# Estimates from a network trained on simulations for known or invented materials (not simulated directly)

Ba1 Fe1 S3 Sc1 (space group Cmcm), Va$_\text{Fe}$ migration, ion charge: 1, path: the easiest
functional: ML-r2SCAN on a learned potential's paths
diffusion energy barrier: 1.4 eV